All results below come from a machine-learned surrogate that estimates what the named method would give; none is a calculation or measurement. Some random noise has been added.

For a substitutional arsenic dopant neighboring a substitutional calcium dopant in diamond cubic Si (Fd-3m), ML-DFT-HSE06 gives the E_bind (neutral pair from neutral constituents, positive means attraction) as 1.68 eV.
Using ML-DFT-HSE06, we find that the binding energy (neutral pair from neutral constituents, energy cost of separating the pair) for a Nb–As defect pair (Nb<sub>i</sub>–As<sub>Ge</sub>) in zinc-blende SiGe (F-43m, long-range-ordered alloy) is about 0.7 eV.
In this work, the binding energy (positive if they attract) (between neutral defects) for a cobalt-on-silicon substitution paired with an interstitial gold atom in zinc-blende Si0.5Ge0.5 (F-43m, ordered alloy structure) at the ML-DFT-HSE06 level is 1.88 eV.
The entry for the defect in diamond-cubic Ge made by adding an extra chlorine atom between lattice sites to the vacancy-centred Sb2V cluster (remark: all defects neutral) records the ML-DFT-HSE06 stepwise interstitial binding energy as 2.3 eV.
